These calculated values have been blurred a little, so none is exact.

We report the approximate HSE06 binding energy Eb (> 0 is attractive) for N_{O}^-1 + Sr_{Zr}^-2 -> (N_{O}–Sr_{Zr})^-3 for the strontium-nitrogen pair (Sr_{Zr}–N_{O}) in monoclinic zirconium(IV) oxide as about -0.59 eV.
The approximate r²SCAN data give the migration barrier for 3D diffusion for zirconium diffusing interstitially in diamond-cubic elemental silicon (q=0, unpaired electrons: 2) (remark: At the lowest form or the saddle a carrier is only weakly bound, and spreads over much of the supercell) as about 3.0 eV.
The approximate HSE06 number for the binding energy Eb (> 0 is attractive) for neutral defects of the vacancy-tantalum pair (V_{O}–Ta_{Zr}) in monoclinic zirconium(IV) oxide is 0.16 eV.
Approximate r²SCAN trap level Et − Ev (0/+1) for vanadium (V, which isn't a vacancy) on Si's site next to interstitial C in 4H-SiC (P63mc): 0.86 eV.
The band offset CBM(PtSTe) − CBM(HfS2) that approximate r²SCAN+rVV10 with HSE06 band edges assigns to 1L-PtSTe/1L-HfS2 (remark: unreliable, as it has next to no gap) is about 1.2 eV.
Turning to the zinc-titanium pair (Zn_{Ga}–Ti_{Ga}) in beta-gallium sesquioxide (No. 12), the approximate HSE06 binding energy Eb (> 0 is attractive) for neutral defects amounts to about 3.73 eV.
For the silicon-carbon pair (Si_{N}–C_{N}) in β-trisilicon tetranitride, we find the approximate HSE06 metastable trap depth Ec − Et (0/+1) to be 5.3 eV.
Our approximate r²SCAN estimate of the migration barrier for 3D diffusion for magnesium-vacancy-assisted migration of magnesium-site zinc in rock-salt magnesium monoxide (q=-2) (remark: 1 of the search's elastic bands or relaxations gave no result, which could hide a lower path) is about 2.23 eV.
